Machine-learning estimates, not calculations

| compound | case | method | E_b (Fe_Hf^{0} + La_Hf^{-} ⇌ (Fe_Hf–La_Hf)^{-}, isolated defects minus complex) [eV] |
|---|---|---|---|
| baddeleyite-type HfO2 | iron substituting for hafnium complexed with lanthanum substituting for hafnium (FeHf–LaHf) | estimated DFT-HSE06 | 0.65 |